formula; functional; remark; electron injection barrier [eV]
Fm-3m PtSn2(111) on P4/mmm TlAlF4(001); ML-r2SCAN+rVV10 with HSE06 band edges; this method failed a lab check; 2.13
HgIn (01-12) [R-3m]/GaN (110) [F-43m]; ML-r2SCAN+rVV10 with HSE06 band edges; this method failed a lab check; 0.87
TiN (100) [Fm-3m]/Sr3As4 (110) [Fdd2]; ML-r2SCAN+rVV10 with HSE06 band edges; this method failed a lab check; 0.28
Zr (10-10) [P63/mmc]/ZnWO4 (110) [P2/c]; ML-r2SCAN+rVV10 with HSE06 band edges; this method failed a lab check; 0.28